Estimates, from a fitted model

ML-estimated volume per atom [Å³]:
TbS2 = 20.1
Ca2MnMoO6 = 11.94
K3YbIr2O7 = 15.20
ZrInAu1.8Pd0.2 = 18.73
CdH3C4Br2N2 = 15.06
Cs3Cu2Pd5 = 25.6
KTbCe2As4O15 = 14.39
Be3PBrO4 = 12.83
orthorhombic CaH5Ga [Pbcm] = 10.80
Sr3S4 = 25.9
tetragonal Ag2CoGeS4 [I-42m] = 20.8
Mg2GaN13H10C4O29 = 11.67
Ce2Eu = 39.7
Zn22Fe = 14.80
Na2MgZnS2O9 = 11.63
CsV3O8 = 15.13
NaY2IrO6 = 12.12
ClFO7Pb2S2Ti = 15.62
Ba15P6In3N23 = 17.83
Ba2LiRuO6 = 13.31
CuSn2O2(PO4)2 = 12.21
Rb3Sb5O13.3S0.7 = 17.11
Ta2C5Cl4O2 = 20.5
SrAg12P2C4S4O4 = 17.21